Estimated by a model fitted to DFT

## film of Li(111) [Im-3m] on Ni3Ge(110) [Pm-3m]
ML-estimated r2SCAN+rVV10 results
work of separation (WoS): 2.72 J m⁻²